Q: What does ML-r2SCAN+rVV10 with HSE06 band edges give for Fd-3m Si(110) on Pnma SrGd2O4(001) (remark: 4f levels left out)?
A: The valence offset (film less substrate) is 3.07 eV.

Task: estimate the ML-r2SCAN+rVV10 with HSE06 band edges result for trigonal MgBr$_{2}$(0001) on cubic CaTe(100).
Answer: valence offset (film less substrate) -3.47 eV